ML-HSE06 + SOC predicts that ZnSe/ZnS0.25Se0.75 on GaAs(110) (remark: this method failed a lab check) has a VBM of the first layer relative to the second layer of 0.09 eV. ML-HSE06 + SOC gives the junction between Al₀.₁₂₅Ga₀.₈₇₅P₀.₃₇₅Sb₀.₆₂₅ and InₓAl₁₋ₓSb (x = 0.4375), strained to In₀.₁₈₇₅Al₀.₈₁₂₅As₀.₁₈₇₅Sb₀.₈₁₂₅ (001) (remark: this method failed a lab check) a VBM of the first layer relative to the second layer of 0.00 eV. ML-HSE06 + SOC gives GaAs/In0.375Al0.625As0.5P0.5 on AlAs0.9375P0.0625(001) (remark: this method failed a lab check) a VBM of the first layer relative to the second layer of 0.51 eV. ML-HSE06 + SOC gives the junction between MgS₁₋ₓSeₓ (x = 0.5) and HgₓZn₁₋ₓSe (x = 0.125), strained to GaAs (110) (remark: this method failed a lab check) a VBM of the first layer relative to the second layer of -1.20 eV. ML-HSE06 + SOC gives Zn0.375Cd0.625S0.0625Se0.9375/In0.1875Ga0.8125Sb on AlAs0.5Sb0.5(001) (remark: this method failed a lab check) a VBM of the first layer relative to the second layer of -1.73 eV. ML-HSE06 + SOC gives In0.25Ga0.75As0.75Sb0.25/Zn0.8125Mg0.1875S0.6875Te0.3125 on GaAs(001) (remark: this method failed a lab check) a VBM of the first layer relative to the second layer of 1.13 eV. ML-HSE06 + SOC predicts that the junction between InₓAl₁₋ₓAs (x = 0.9375) and AlAs, strained to InP (110) (remark: this method failed a lab check) has a VBM of the first layer relative to the second layer of 0.54 eV. ML-HSE06 + SOC predicts that In0.125Al0.375Ga0.5As/GaAs0.1875P0.8125 on GaAs(110) (remark: this method failed a lab check) has a VBM of the first layer relative to the second layer of 0.13 eV. ML-HSE06 + SOC predicts that the junction between ZnₓCd₁₋ₓTe (x = 0.0625) and ZnₓMg₁₋ₓTe (x = 0.25), strained to CdTe (001) (remark: this method failed a lab check) has a VBM of the first layer relative to the second layer of 0.44 eV. ML-HSE06 + SOC gives the junction between GaSb and HgₓMg₁₋ₓSe (x = 0.3125), strained to GaAs (110) (remark: this method failed a lab check) a VBM of the first layer relative to the second layer of 1.93 eV. ML-HSE06 + SOC predicts that the junction between InₓGa₁₋ₓAs (x = 0.3125) and CdS₁₋ₓSeₓ (x = 0.375), strained to Al₀.₆₂₅Ga₀.₃₇₅Sb (001) (remark: this method failed a lab check) has a VBM of the first layer relative to the second layer of 1.16 eV. ML-HSE06 + SOC gives the junction between ZnS₀.₂₅Se₀.₅₆₂₅Te₀.₁₈₇₅ and AlAs₁₋ₓSbₓ (x = 0.1875), strained to In₀.₄₃₇₅Ga₀.₅₆₂₅P (001) (remark: this method failed a lab check) a VBM of the first layer relative to the second layer of -0.59 eV.